- B6H14N4 (space group No. 229): ML-r2SCAN+rVV10 bulk modulus B_0 18.1 GPa
- Er2Al2Ga2NiRh (space group No. 82), (100) face: ML-DFT-r2SCAN workfunction 4.07 eV
- HfMgZn2 (space group Fm-3m), (110) surface: ML-DFT-r2SCAN workfunction 4.24 eV
- WSi12Sn6 (space group No. 123): ML-DFT-r2SCAN bulk modulus B_0 75 GPa
- SrGe2O5 (space group No. 64), Sr vacancy, defect formation energy minimized over growth conditions: ML-r2SCAN with HSE06 band edges (remark: further charges may be stable) formation energy for E_F in the middle of the band gap 2.35 eV
- amorphous Zr42Ir35Ta23: ML-DFT-r2SCAN (remark: a learned potential made the glass) gravimetric density 12.79 g/cc
- Na5Co2O5 (sodium cobalt oxide) (space group No. 15), (001) face: an ML model of the study of adsorption in HSE06+D4 (starting from r2SCAN's structures) adsorption energy E_ads of OH calculated using HSE06 with the D4 dispersion correction 0.36 eV
- PtGa5 (space group P21/m), (001) surface: ML-DFT-PBEsol workfunction 4.39 eV
- amorphous Co73Si15Ta12: ML-DFT-r2SCAN (remark: a learned potential made the glass; the modulus is about 15% above a fully relaxed glass's) elastic modulus 177 GPa
- amorphous Ge7As9S53Te31: an ML model of a learned potential specific mass 3.79 g/cc
- MgRh4Ga3 (space group I4/mmm): ML-DFT-r2SCAN enthalpy of formation -0.79 eV atom⁻¹
- cubic Mn3B7O13Cl: ML-r2SCAN+U enthalpy of formation -2.56 eV atom⁻¹
- FCa2VO4 (space group No. 121), Mg incorporated on the Ca sublattice: ML-r2SCAN with HSE06 band edges (remark: further charges may be stable) (+/0) donor level above the valence band 0.93 eV
- AlP/Al0.1875Ga0.8125As0.125P0.875 on GaAs(001): ML-HSE06+SOC (remark: this method failed a lab check) conduction band step from AlP to Al0.1875Ga0.8125As0.125P0.875 0.36 eV
- Ni2SiO5 (space group No. 14): ML-DFT-HSE06 estimated electronic band gap 1.53 eV
- Zn2GaNbO6 (zinc gallium niobium oxide) (space group No. 14): ML-r2SCANh ε_s 39.7